Estimated by a model fitted to DFT

Q: What does ML-estimated r2SCAN+rVV10 give for BN(0001) [P6$_3$/mmc] covered by BiVO$_4$(11$\bar{1}$) [C2/c]?
A: The interface separation energy is 0.36 J m⁻².

Q: What does ML-estimated r2SCAN+rVV10 give for Al(001)/fluorite-structured CdF$_2$(111) (remark: this method failed a lab check: a work of adhesion's change between two substrates)?
A: The work of interfacial separation per unit area is 1.03 J m⁻².

Task: estimate the ML-estimated r2SCAN+rVV10 result for InNbO$_4$(010) [P2/c] covered by CuInSe$_2$(101) [I$\bar{4}$2d].
Answer: interface separation energy 0.7 J m⁻²

Q: What does ML-estimated r2SCAN+rVV10 give for CrB(021) [Cmcm] covered by Mo(100) [Im$\bar{3}$m]?
A: The interface separation energy is 6.46 J m⁻².